Surrogate-model predictions for known or invented materials:

With ML-HSE06, on the structure from r2SCAN+U, we obtain for Magnéli phase Ti₇O₁₃ an electronic dielectric constant of 6.42. With ML-HSE, we obtain for the monoclinic BiCrO₄Cl(110) surface (C2/m, monoclinic) (from the bulk band edges) an E_vac − E_VBM of 8.91 eV. Calculations on the orthorhombic Zr₆CuZn₅(031) surface (Immm, orthorhombic) with ML-r2SCAN+rVV10 yield a vacuum work function of 3.89 eV. With an ML model of the study of adsorption in HSE06+D4 (starting from r2SCAN's structures), we obtain for the tetragonal NaAlTe₂(110) surface (I4̄2d, tetragonal) a HSE06-D4 adsorption energy of OH of -0.09 eV. Calculations on As2OSe2 (P-1) with ML-r2SCAN+rVV10 yield a bulk modulus of 21.3 GPa. With ML-r2SCAN+U, we obtain for Mn2P3N8 (Cmc21) (at 300 K) a lattice contribution to thermal conductivity in the isotopically pure limit of 11.9 W/m-K. Calculations on glassy Si₂₈.₅Sr₁₀O₅₀.₄N₁₁.₁ with ML-r²SCAN (remark: a learned potential made the glass) yield a formation energy per atom of -2.66 eV/atom. Calculations on glassy Si₃₄.₄B₆.₅O₂₀.₁N₃₉ with ML-r2SCAN+rVV10 (remark: a learned potential made the glass) yield a mass density ρm of 2.74 g cm⁻³. With ML-r2SCAN+U, we obtain for the cubic ZnSc₂O₄(100) surface (Fd3̄m, cubic) an E_vac − E_VBM of 5.77 eV. Calculations on the Ag (001)–MgGa₂O₄ (001) interface with ML-r2SCAN+rVV10 with HSE06 band edges yield an n-type Schottky barrier of 1.33 eV. Calculations on cubic Ca (111) covered by cubic LaP (100) with ML-r2SCAN+rVV10 (remark: this method failed a lab check) yield a W_sep of 1.17 J m⁻². Calculations on Cmcm ScSi(111) on Pnma MgB4(101) with ML-r2SCAN+rVV10 (remark: this method failed a lab check) yield a W_sep of 2.10 J m⁻². With ML-r2SCAN+U, we obtain for orthorhombic Cs₄U₂V₂O₁₃ (Pmmn, orthorhombic) a me* of 32 m₀. With ML-r²SCAN, we obtain for orthorhombic Sr₅O₄Se (Cmmm, orthorhombic) a ΔHf of -2.79 eV/atom. Calculations on Ca2Ga6Co5Ge2 (P-3) with ML-r²SCAN yield a shear modulus of elasticity of 49 GPa. Calculations on GdV2 (Fd-3m) with ML-r²SCAN yield a ΔHf of 0.14 eV/atom.